Estimates for ideal, clean interfaces

## TiN(001) on Si-ended Mo3Si(110) (A15 structure)
ML-r2SCAN+rVV10 results
remark: this method has passed no lab check, and failed one on pairs that react
work of separation: 1.75 J/m²

## MgB2(0001) on a SrMg2N2(0001) substrate
ML-r2SCAN+rVV10 results
remark: this method failed a lab check: work of separation
work of separation: 2.81 J/m²

## Sb2Te(0001) on a MoB2(10-14) substrate
ML-r2SCAN+rVV10 results
work of separation: 1.2 J/m²

## Ti5Te4(110) on a NbSb2(20-1) substrate
ML-r2SCAN+rVV10 results
work of separation: 1.02 J/m²

## Ta2C(10-10) on an InN(10-10) substrate
ML-r2SCAN+rVV10 results
remark: this method failed a lab check: work of separation
work of separation: 3.81 J/m²

## Mo3Al2C(100) on a TiC(100) substrate
ML-r2SCAN+rVV10 results
work of separation: 3.83 J/m²

## ScSi(010) on a La2Hf2O7(110) substrate
ML-r2SCAN+rVV10 results
remark: this method failed a lab check: work of separation
work of separation: 1.43 J/m²

## Be(0001) on N-ended TaN(10−12) (tungsten carbide structure)
ML-r2SCAN+rVV10 results
remark: this method has passed no lab check, and failed one on pairs that react
work of separation: 2.92 J/m²

## Zr9S2(001) on a HfRu(100) substrate
ML-r2SCAN+rVV10 results
work of separation: 5 J/m²

## HgF2(110) on a DyCl3(010) substrate
ML-r2SCAN+rVV10 results
work of separation: 0.29 J/m²

## Be(0001) on an InP(110) substrate
ML-r2SCAN+rVV10 results
remark: this method failed a lab check: work of separation
work of separation: 1.24 J/m²

## WSe2(0001) on a Ca3GeO(110) substrate
ML-r2SCAN+rVV10 results
work of separation: 0.71 J/m²

## NiAl(111) on a Rh2P(111) substrate
ML-r2SCAN+rVV10 results
work of separation: 4.36 J/m²

## Fm-3m Co2MnGe(110) on P-6m2 WC(10-10)
ML-r2SCAN+rVV10 results
work of separation: 4.27 J/m²

## K(100) on a tetragonal YSi2(001) substrate
ML-r2SCAN+rVV10 results
work of separation: 1.1 J/m²

## SiTe2(01-11) on a cubic La(100) substrate
ML-r2SCAN+rVV10 results
work of separation: 2.53 J/m²